Estimates, from a fitted model

# ML-estimated coefficient of thermal conductivity [W/(m K)]; ML-estimated mean atomic volume [Å^3]; ML-estimated highest phonon frequency [THz]; ML-estimated formation enthalpy [eV atom⁻¹]
rhombohedral sodium thallium iodide NaTl2I3 (R-3, No. 148) | 0.295 38 3.62 -0.9
ZnTe0.75S0.25 | 4.15 26 8.94 -0.69
Zr1.12Al0.018Sb0.882Ir0.98 | 7.4 20 6.87 -1.0
ordered CdTe0.5Se0.5 | 3.36 30 5.30 -0.60
niobium bismuth praseodymium oxide NbBi0.98Pr0.02O4 | 1.41 13.7 26.5 -2.2
AgCs2Br3 (R-3) | 0.306 39 4.35 -1.6
Tb(OPt)2 | 16.0 14.1 15.9 -1.9
trigonal hafnium iridium carbide HfIr4C4 (P-3m1, No. 164) | 13.2 11.8 27.7 -0.12
CsAlSb4 | 1.08 36 8.89 -0.31
rhenium antimonide Re3Sb4 | 5.7 21 6.75 0.03
K2(N3)I | 1.41 24 47.2 -0.56
F4LiLu0.18Y0.82 | 4.57 11.9 14.6 -4.1
gadolinium iron antimonide Gd3FeSb5 | 5.6 25 5.97 -0.9
thallium bismuth sulfide Tl3BiS3 | 0.402 27 8.70 -0.38
Sr3Co2Cl2O4 | 2.61 16.1 17.3 -2.4
aluminum gallium nitride Al0.1Ga0.9N | 32.0 11.4 21.9 -0.8